Machine-learning estimates, not calculations

film of hexagonal Ti2AlC (0001) on cubic Mo (110) / ML-estimated r2SCAN+rVV10 / interfacial work of separation: 4.89 J/m2
Ag (001)/CoSi (001) (FeSi type) interface / ML-estimated r2SCAN+rVV10 (remark: this method has passed no lab check, and failed one on pairs that react) / interfacial work of separation: 2.21 J/m2